compound & space group & theory & lattice vibrational free energy at 200 K [meV/atom] \\
\hline
Re$_2$Ce$_6$CO & Pm-3m, cubic & ML-r2SCAN & -10 \\
Zr$_{15}$Sm$_{12}$Te$_3$As$_5$Se & P6$_3$/mcm, hexagonal & ML-r2SCAN & -6 \\
PdCrZrO$_6$ & P4$_2$nm, tetragonal & ML-r2SCAN+U & 63 \\
Hg$_2$Ga$_7$InTe$_2$As$_8$ & P4bm, tetragonal & ML-r2SCAN & -3 \\
NiFe$_6$Ca$_4$O$_{13}$ & Cmm2, orthorhombic & ML-r2SCAN+U & 50 \\
La2LuW3Cl3O12 & C2/m & ML-r2SCAN & 44 \\
Sc$_2$SiO$_5$ & I4$_1$/amd, tetragonal & ML-r2SCAN & 75 \\
Ca$_5$Ge$_3$ & I4/mcm, tetragonal & ML-r2SCAN & 1 \\